A machine-learned model estimated all of the following values to approximate the stated functional; they are not calculations or measurements. Some random noise has been added.

The ML-estimated DFT-HSE06 result for the trapping energy (energy released when the neutral cluster binds one more neutral interstitial) of the dopant-decorated vacancy P2V in Si-I with one boron atom in an interstitial position attached is 5.65 eV.
The ML-estimated DFT-HSE06 result for the Eb for neutral defects (> 0 is attractive) of the complex formed by an O atom occupying a Si lattice site and vanadium in an interstitial position in zincblende SiGe (ordered mixed crystal) is 3.0 eV.
Based on ML-estimated DFT-HSE06, the binding energy for neutral pair from neutral constituents (positive = bound) for the F–Au complex (F_Ge–Au_i) in zinc blende SiGe (ordered alloy phase) is estimated at 4.0 eV.
This section concerns N on Si's site next to interstitial Hf in zinc-blende SiGe (F-43m, an ordered alloy), whose pair binding energy for neutral pair from neutral constituents (positive = bound) in ML-estimated DFT-HSE06 is 2.4 eV.
Evaluating the interstitial trapping energy (energy before capture minus energy after, neutral charge states throughout) for the defect in diamond cubic Si (Fd-3m) made by adding boron at an interstitial site to a complex of one vacancy and one Se on adjoining lattice sites with ML-estimated DFT-HSE06 gives about 5.9 eV.
